## Zn3Si2P2Se4 (I-42d, No. 122), interstitial Zn diffusion, ion charge: 2, path: the easiest
ML-r2SCAN+rVV10 on a learned potential's paths results
Em: 0.47 eV